Estimates for ideal, clean interfaces

| Compound | Theory | Remark | Work of separation [J/m²] |
|---|---|---|---|
| tetragonal ZnGeAs2(110) covered by cubic CsPbF3(100) | ML-predicted r2SCAN+rVV10 | - | 0.33 |
| α-CaF2(111) covered by cubic Cs2TeBr6(111) | ML-predicted r2SCAN+rVV10 | - | 0.25 |
| orthorhombic BeSiN2(010) covered by orthorhombic FeP2(010) | ML-predicted r2SCAN+rVV10 | - | 2.37 |
| hexagonal SrP(10-10) covered by B2 NdZn(110) | ML-predicted r2SCAN+rVV10 | this method failed a lab check: work of separation | 1.55 |
| D03-ordered Fe3Al(111) covered by B2 TmTl(111) | ML-predicted r2SCAN+rVV10 | - | 2.89 |
| Pm-3m LuMg(100) on Fm-3m Ag(110) | ML-predicted r2SCAN+rVV10 | - | 2.79 |
| tetragonal TiAl3(112) covered by 413 MAX phase AlTi4N3(0001) | ML-predicted r2SCAN+rVV10 | - | 3.96 |
| tetragonal TiAl(101) covered by hexagonal close-packed Os(0001) | ML-predicted r2SCAN+rVV10 | - | 5.85 |
| SiO2(101) (α-cristobalite type)/Ti(0001) interface | ML-predicted r2SCAN+rVV10 | this method failed a lab check: a work of adhesion's change between two substrates | 1.77 |
| trigonal CaCd2P2(10-11) covered by rutile-type RuO2(101) | ML-predicted r2SCAN+rVV10 | this method failed a lab check: work of separation | 1.25 |
| P63/mmc WSe2(0001) on P-3m1 MgI2(0001) | ML-predicted r2SCAN+rVV10 | - | 0.21 |
| cubic ScSe(100) covered by orthorhombic NiGe(001) | ML-predicted r2SCAN+rVV10 | - | 1.5 |
| Pnma LaLuO3(100) on F-43m ZnSe(110) | ML-predicted r2SCAN+rVV10 | - | 1.18 |
| Pm-3n Nb3Au(100) on Pnma Sb2S3(100) | ML-predicted r2SCAN+rVV10 | this method failed a lab check: work of separation | 2.8 |
| loellingite FeAs2(010) covered by cubic LaSe(100) | ML-predicted r2SCAN+rVV10 | this method failed a lab check: work of separation | 1.47 |
| full-Heusler Co2MnGe(111) covered by cubic Fe(100) | ML-predicted r2SCAN+rVV10 | - | 4.91 |
| P-Ti3AlC(100) covered by orthorhombic PdGe(011) | ML-predicted r2SCAN+rVV10 | - | 2.62 |
| Pm-3m MgAu(111) on F-43m SiGe(110) | ML-predicted r2SCAN+rVV10 | this method failed a lab check: work of separation | 1.92 |
| tetragonal CdAs2(110) covered by hexagonal WC(10-11) | ML-predicted r2SCAN+rVV10 | this method failed a lab check: work of separation | 2.2 |
| cubic Cu3TaSe4(110) covered by orthorhombic MoO3(100) | ML-predicted r2SCAN+rVV10 | - | 0.43 |
| P-6m2 GaSe(0001) on F-43m BeSe(111)A | ML-predicted r2SCAN+rVV10 | - | 0.32 |
| tetragonal Th2N2Te(101) covered by rhombohedral CuInO2(01-12) | ML-predicted r2SCAN+rVV10 | - | 1.08 |
| tetragonal RbN3(100) covered by trigonal PtSe2(0001) | ML-predicted r2SCAN+rVV10 | this method failed a lab check: work of separation | 0.26 |
| cubic Na2Se(111) covered by tetragonal Cu2HgGeS4(103) | ML-predicted r2SCAN+rVV10 | - | 0.41 |
| NaCl-type TbAs(100) covered by monoclinic MoO2(010) | ML-predicted r2SCAN+rVV10 | - | 1.23 |
| orthorhombic PdGe(101) covered by orthorhombic Ti3B4(001) | ML-predicted r2SCAN+rVV10 | - | 3.24 |
| rhombohedral perovskite-structured LaAlO3(10−10)/Au(111) interface | ML-predicted r2SCAN+rVV10 | this method failed a lab check: a work of adhesion's change between two substrates | 0.75 |
| CaCu5-type ThIr5(0001) covered by hexagonal Ti(0001) | ML-predicted r2SCAN+rVV10 | - | 6.8 |
| Pnma Ru2Si(010) on Ia-3 Y2O3(110) | ML-predicted r2SCAN+rVV10 | this method failed a lab check: work of separation | 1.48 |
| tetragonal ThOS(001) covered by orthorhombic LaYO3(100) | ML-predicted r2SCAN+rVV10 | - | 1.23 |
| trigonal CaCd2P2(0001) covered by rhombohedral MoS2(0001) | ML-predicted r2SCAN+rVV10 | - | 0.47 |
| litharge-structured PbO(001)/V(110) interface | ML-predicted r2SCAN+rVV10 | this method failed a lab check: a work of adhesion's change between two substrates | 0.88 |